Task: estimate the ML-r2SCAN meta-GGA result for a (010) slab of Sr2La2Ge2O9 in P2_1/c.
Answer: ionization potential 5.41 eV